Estimates from a network trained on simulations for possibly hypothetical materials (not calculations)

| formula | space group | method | Drude plasma energy (maximum over directions) [eV] |
|---|---|---|---|
| tetragonal FeNPdCu | P4mm | ML-r2SCAN | 3.7 |
| GdTa2O6 | Fmmm | ML-r2SCAN | 3.3 |
| rhombohedral intermetallic Hf4VIr2 | R-3m | ML-r2SCAN | 3.3 |
| tetragonal CaAc5Te8 (calcium actinium telluride) | I-4 | ML-r2SCAN+rVV10 | 1.7 |
| tetragonal Pd8Co7ZnAl40Ca8 | P-42m | ML-r2SCAN | 3.9 |
| VMn7 | P-6m2 | ML-r2SCAN | 3.9 |
| Mg3Ti4VFe6Rh2 | P42/nnm | ML-r2SCAN | 3.0 |
| trigonal InLa6Sb3S2 | P-3m1 | ML-r2SCAN | 2.3 |